Within ML-r2SCAN+U, monoclinic cerium niobium oxide CeNb₃O₉ in #12 is found to have a distance to the next conduction band of its spin of 0.2 eV.

orthorhombic SnP₄O₁₁ in #64 was studied in ML-r2SCAN, where its vibrational free energy (1000 K) equals -157 meV/atom.

Within ML-r2SCAN, YbRu2Au10 in Cmcm is found to have a least unscreened plasma energy over polarisations of 2.8 eV.

ScFe5Si3 in P4/mmm was studied in ML-r2SCAN, where its largest atomic moment equals 2.7 μB.